None of the values below was calculated or measured; each is a machine-learned estimate of what the named method would yield. Some random noise has been added.

Using estimated HSE, we find that the binding energy of the complex for neutral defects (positive = bound) for Mo on Hf's site next to interstitial N in HfSiO4 (I41/amd) is about 2.0 eV.
This section concerns a nearest-neighbor Cd_Ge–Zn_Ge pair in diamond-cubic Ge (Fd-3m), whose binding energy (positive if they attract) (between neutral defects) in estimated HSE is 0.4 eV.
The entry for the In_B-V_N associate in hexagonal boron nitride records the estimated HSE pairing energy for neutral pair from neutral constituents (energy cost of separating the pair) as 4.6 eV.
Based on estimated HSE, the binding energy (positive if they attract) (between neutral defects) for a defect pair of an oxygen substitutional on nitrogen and a copper interstitial defect in boron nitride (F-43m) is estimated at about 2.04 eV.
Here the minimum segregation energy (interface minus semiconductor interior, at the most favourable site) for nitrogen on the Si sublattice at the plane of contact between La2Ni3 (relaxed from COD 1540869) and Si(100) (remark: an idealized interface) is given by estimated r²SCAN as -2.5 eV.
For the work of separation for a film of Bi(0001) on TaN-terminated tungsten carbide-structured TaN(10-11) with oxygen at 1.17 monolayer coverage at the interface (remark: this method has passed no lab check, and failed one on pairs that react), the estimated r2SCAN+rVV10 value is 0.4 J/m2.
